Estimated by a model fitted to DFT

Task: estimate the estimated hybrid DFT (HSE06) result for the Ge–Cl complex (Ge_C–Cl_C) in diamond (C).
Answer: binding energy (positive if they attract) (Fermi level at mid-gap) 0.37 eV

Task: estimate the ML-hybrid DFT (HSE06) result for Be on Ga's site next to Re on Ga's site in zinc-blende GaP in F-43m.
Answer: binding energy (positive if they attract) (Be_Ga(-1) + Re_Ga(-1) → Be_Ga–Re_Ga(-2)) -0.3 eV

Task: estimate the ML-hybrid DFT (HSE06) result for B on Mo's site next to interstitial Mn in 2H-MoS2 in P63/mmc.
Answer: binding energy (positive if they attract) (B_Mo(-2) + Mn_i(+1) → B_Mo–Mn_i(-1)) 2.77 eV

Task: estimate the estimated hybrid DFT (HSE06) result for the Si–Se complex (Si_N–Se_N) in β-Si3N4.
Answer: binding energy (positive if they attract) (Se_N(-1) + Si_N(-1) → Se_N–Si_N(-2)) 0.22 eV

Task: estimate the surrogate hybrid DFT (HSE06) result for Be on Si's site next to Sn on Si's site in Si2N2O in Cmc21.
Answer: binding energy (positive if they attract) (Fermi level at the conduction band's bottom) -1.53 eV

Task: estimate the ML-predicted hybrid DFT (HSE06) result for the Sn–Sn complex (Sn_Zn–Sn_Ga) in InGaZnO4 in P2/m (ordered arrangement of the alloy atoms).
Answer: binding energy (positive if they attract) (Fermi level at the valence band's top) -0.66 eV

Q: What does ML-hybrid DFT (HSE06) give for the Zr–Zr complex (Zr_Zn–Zr_Zn) in wurtzite ZnO?
A: The binding energy (positive if they attract) (Zr_Zn(+2) + Zr_Zn(+2) + e⁻ → Zr_Zn–Zr_Zn(+3)) is -1.09 eV.

Q: What does surrogate hybrid DFT (HSE06) give for Hf on Ga's site next to Hf on Ga's site in wurtzite GaN in P63mc?
A: The binding energy (positive if they attract) (Fermi level at the conduction band's bottom) is -0.17 eV.

Task: estimate the ML-estimated hybrid DFT (HSE06) result for the In–B complex (In_Si–B_C) in 3C-SiC.
Answer: binding energy (positive if they attract) (B_C(0) + In_Si(-1) → B_C–In_Si(-1)) 0.68 eV

Task: estimate the ML-hybrid DFT (HSE06) result for the Cu–Cr complex (Cu_i–Cr_i) in rutile TiO2 in P42/mnm.
Answer: binding energy (positive if they attract) (Cr_i(+3) + Cu_i(+2) → Cr_i–Cu_i(+5)) -0.07 eV

Task: estimate the ML-predicted hybrid DFT (HSE06) result for the Y–S complex (Y_Si–S_O) in low quartz (SiO2).
Answer: binding energy (positive if they attract) (S_O(0) + Y_Si(-1) → S_O–Y_Si(-1)) 0.52 eV

Q: What does ML-predicted hybrid DFT (HSE06) give for a pair made of a substitutional vanadium impurity at the Ge site and a Si-on-Ge antisite defect in zinc blende SiGe in F-43m (ordered arrangement of the alloy atoms)?
A: The binding energy (positive if they attract) (Si_Ge(0) + vanadium_Ge(-1) → Si_Ge–vanadium_Ge(-1)) is 0.11 eV.